Machine-learning estimates, not calculations

Task: estimate the ML-estimated HSE06 result for Sc_Zn + V_Zn complex in charge state -1 in ZnTe (zinc-blende).
Answer: rate-limiting migration barrier 1.34 eV

Q: What does ML-predicted r2SCAN give for Be atom at an interstitial site in the +2 charge state in GaSb in F-43m (zinc-blende)?
A: The hopping barrier for long-range diffusion is 0.58 eV.

Task: estimate the estimated HSE06 result for the first-neighbour pair formed by Be at an interstitial site and Ti occupying one Be site in wurtzite BeO.
Answer: energy released by the reaction Ti_Be(+1) + Be_i(+2) → Ti_Be–Be_i(+3) -1.22 eV

Q: What does estimated HSE06 give for the 1NN complex of one Sr atom in place of a host Mg atom with N substituting for O in rock-salt MgO?
A: The defect-pair binding energy for N_O(+1) + Sr_Mg(0) → N_O–Sr_Mg(+1) is 0.38 eV.

Q: What does estimated HSE06 give for substitutional As on the O sublattice next to the Si vacancy in alpha-quartz SiO2 in P3221?
A: The complex binding energy with E_F at the conduction band's bottom is -0.23 eV.

Task: estimate the ML-estimated HSE06 result for the W_In-Y_Zn complex in crystalline InGaZnO4, with Ga and Zn ordered in rows.
Answer: binding energy for E_F pinned at the valence band's top -0.66 eV

Q: What does estimated HSE06 give for Na at an interstitial site and the Na_i defect side by side in zinc-blende InP?
A: The energy gain upon Na_i(+1) + Na_i(+1) → Na_i–Na_i(+2) is -0.31 eV.

Task: estimate the ML-estimated HSE06 result for the nearest-neighbour pair of one As atom in place of a host O atom and the N interstitial in beta-Ga2O3 in C2/m.
Answer: reaction energy gain for As_O(-1) + N_i(-1) → As_O–N_i(-2) -0.22 eV

Task: estimate the estimated HSE06 result for substitutional Si on the W sublattice paired with a vacancy on the Se site in bulk 2H-WSe2 (remark: shallow levels aren't counted).
Answer: thermodynamic -1/-2 level above the valence band 0.91 eV

Task: estimate the estimated HSE06 result for Be on Ce's site next to Li on Ce's site in fluorite CeO2 (remark: shallow levels aren't counted).
Answer: transition level above valence band (-1/-2) 1.51 eV

Task: estimate the ML-HSE06 result for substitutional Cd on the Zr site in the first coordination shell of Sc substituting for Si in zircon, ZrSiO4 (remark: shallow levels aren't counted).
Answer: depth of the 0/-1 level below the CBM 5.64 eV

Q: What does surrogate HSE06 give for a complex of the Be-on-Zr substitution and substitutional Y on the Hf site at nearest-neighbour separation in HfZrO4 in Pc (an ordered alloy)?
A: The fixed-charge binding energy (q = -3) is -0.03 eV.

Task: estimate the surrogate HSE06 result for a W_Hf substitution next to interstitial Li in m-HfO2.
Answer: binding energy of the +1 complex 0.15 eV

Task: estimate the ML-predicted HSE06 result for the Hf_Mo-O_S pair in molybdenite (MoS2) in P63/mmc.
Answer: pair binding energy for a Fermi level at the conduction band's bottom 0.42 eV

Q: What does surrogate r2SCAN give for vacancy-mediated I diffusion in SiC in F-43m (3C, on Si's site, paired with a vacancy of Si, charge -1)?
A: The kinetic barrier to long-range diffusion is 4.47 eV.

Q: What does ML-predicted HSE06 give for Cl at an interstitial site immediately neighbouring P occupying one Ge site in diamond-cubic Ge in Fd-3m (remark: shallow levels aren't counted)?
A: The transition level below conduction band (+1/0) is 0.37 eV.